Note: every value here is a machine-learned estimate of the named method's result; none was calculated or measured. Some random noise has been added.

For the relaxed separation work (lower of the values for leaving the impurity on the film or on the substrate) of an interface holding an amount of B equivalent to 0.42 ML between Au(001) and ZnF2(110) (rutile structure) (remark: this method failed a lab check: a work of adhesion's change between two substrates), ML-estimated r2SCAN+rVV10 yields 0.7 J/m2.
With the ML-estimated r2SCAN+rVV10 functional, the impurity-modified work of separation for the Sn(100)-on-LaGaO3(120) (orthorhombic perovskite structure) interface carrying 11.5 atoms of N per square nanometre (remark: this method failed a lab check: a work of adhesion's change between two substrates) works out to 0.4 J/m2.
We consider interstitial Pt as a nearest neighbour of Co at an interstitial site in rutile GeO2, for which the ML-estimated HSE06 neutral complex binding energy is 0.54 eV.
Turning to a vacancy left by a missing Si atom immediately neighbouring the La-on-Si substitution in SiGe, ordered as zinc blende (the real alloy is random), the ML-estimated HSE06 neutral-pair binding energy (positive when the pair is more stable than its separate neutral parts) amounts to 3.2 eV.
For the work of separation (relaxed separated slabs minus the joined interface, per unit area, with the impurity on its preferred side) of the Hf(0001)/baddeleyite-type HfO2(111) stack with B at a coverage of 0.67 ML between the layers (remark: not checked against measurements), ML-estimated r2SCAN yields about 1.18 J/m².
As for a pair of adjacent defects in SiGe comprising the N interstitial and Br at a site normally held by Ge, the binding energy (drop in energy from two distant neutral defects to one neutral pair) with ML-estimated HSE06 comes out at 3.1 eV.
The ML-estimated HSE06 value of the neutral complex binding energy for SiGe, ordered as zinc blende (the real alloy is random) containing Re occupying one Si site and Cr at a site normally held by Si as nearest neighbours is 0.29 eV.
The trap binding energy (last interstitial only, all species neutral, positive if trapped) for a vacancy decorated with two Sb on adjacent substitutional sites in silicon after capturing interstitial Pd, according to ML-estimated HSE06, is 2.93 eV.
In the case of the Na-on-Ga substitution and interstitial vanadium in adjacent positions in the GaSb lattice, the defect binding energy (pair and separate parts all uncharged, positive means bound) from ML-estimated HSE06 is about 1.9 eV.
ML-estimated r2SCAN predicts the dopant segregation energy (positive if the dopant prefers the semiconductor interior to every interface site) for Al occupying one Si site at the junction of Cr3Si and Si(001) (remark: an idealized interface) to be -1.14 eV.
The entry for a single Fe interstitial at the Si(001) face beneath a layer of Er (hcp) (remark: an idealized interface) records the ML-estimated r2SCAN segregation energy (final minus initial energy as the dopant leaves the semiconductor interior for the best interface site) as -2.1 eV.
Here the pair dissociation energy (energy needed to split the neutral pair into isolated neutral defects) for an interstitial Zn atom next to Ag at a site normally held by Ge in germanium is given by ML-estimated HSE06 as 1.7 eV.
In the case of the O vacancy directly beside O at an interstitial site in anatase TiO2, the pair dissociation energy (energy needed to split the neutral pair into isolated neutral defects) from ML-estimated HSE06 is 5.51 eV.
This section concerns a substitutional Ca atom paired with the Sn_Si substitutional defect at nearest-neighbour distance in Si, whose binding energy (cost of moving the two defects far apart, all species neutral) in ML-estimated HSE06 is 0.4 eV.
For the Ta(110)/B-type pentoxide-type Nb2O5(111) boundary decorated with O at an areal density of 3.0 nm^-2 (remark: this method failed a lab check: a work of adhesion's change between two substrates), the work of separation (relaxed separated slabs minus the joined interface, per unit area, with the impurity on its preferred side) at the ML-estimated r2SCAN+rVV10 level of theory is 2.0 J/m2.
In ML-estimated r2SCAN, the relaxed separation work (lower of the values for leaving the impurity on the film or on the substrate) associated with a layer of Co(0001) on a substrate of Al-ended Ti2AlN(0001) (211 MAX structure) with 7.3e14 atoms/cm² of Al sandwiched between them (remark: not checked against measurements) is 2.32 J/m².
